Estimates, from a fitted model

For each compound: ML-estimated highest optical mode frequency [wavenumbers]; ML-estimated thermal conductivity κ [W/(cm K)]; ML-estimated heat of formation [eV per atom]
Gd2Co2Cl 283 0.0472 -0.88
Hf0.49V1.51O3 709 0.053 -2.88
Ba2.85Zn0.15Sn2P4 344 0.0117 -0.90
C2/m SrH2CClO3 3303 0.0150 -1.81
Nb4SiS8 (#216) 493 0.0214 -1.18
PdMnF6 588 0.0274 -2.06
CaSm2(SO)2 484 0.0288 -3.14
N2Co(WCl4)2 863 0.0127 -0.83
NbTe4Rh 255 0.095 -0.45
CuN2 1635 0.068 0.54
Ba0.97Co0.03O 227 0.0154 -2.81
BePdO2 848 0.348 -1.78
Gd0.95Y0.05Sb 155 0.0273 -1.25
Fe2P2Pb2F2O 542 0.0174 -1.25
Ca3Al2Cl2O5 780 0.0346 -3.28
Mg3(AsO4)2 (#166) 941 0.053 -2.38
Lu2Ti3 221 0.103 -0.05
Ga2Mg3Si6O18 1115 0.059 -3.04
ZnTl(SO4)2 (#14) 1231 0.0145 -1.54
Ho2Be2SiSe7 540 0.0135 -1.33
Nd2CaMo4O16 948 0.0181 -2.62
LiPrO2 546 0.0238 -3.10
CaIr0.4Rh0.6O3 674 0.0311 -1.98
PbS2 471 0.0146 -0.36
GaAs0.64P0.36 356 0.173 -0.46
NaGaAs2O7 1019 0.0386 -1.77
InFe7O12 683 0.068 -1.71
ZnMg(SiO3)2 1053 0.0491 -2.94
CsAgNi2 289 0.173 0.13
RbCaHoTeO5 713 0.0131 -2.60
Sr3ZnSnN4 627 0.0218 -0.69
SrHf(GeO3)3 (#188) 923 0.0235 -2.59